These calculated values have been blurred a little, so none is exact

| Compound | Symmetry | Case | Functional | Remark | Result |
|---|---|---|---|---|---|
| monoclinic HfO2 | P21/c | interstitial Li and C on the O sublattice side by side | approximate HSE06 | C_O–Li_i(+5) may not be converged | ε(+5/+1) measured down from the conduction band edge 3.38 eV |
| diamond cubic Si | - | B at a site normally held by Si in the first coordination shell of substitutional S on the Si site | approximate HSE06 | - | binding energy in the neutral charge state 1.35 eV |
| 3C-SiC | - | mobile interstitial Be with charge +2 | approximate r2SCAN | - | hopping barrier for long-range diffusion (in all three dimensions) 2.53 eV |
| α-quartz SiO2 | P3221 | Ge on Si's site next to P on Si's site | approximate HSE06 | the host may rearrange around Ge_Si–P_Si(-1) | transition level above valence band (+1/-1) 5.63 eV |
| wurtzite GaN | P63mc | O on N's site next to interstitial N | approximate HSE06 | O_N–N_i(-2) has rearranged away from the named sites | equilibrium binding energy at the conduction band's bottom 1.93 eV |
| monoclinic ZrO2 | P21/c | Ge_Zr-Sc_Zr pair | approximate HSE06 | - | binding energy (positive if they attract) (Fermi level at the conduction band's bottom) -0.15 eV |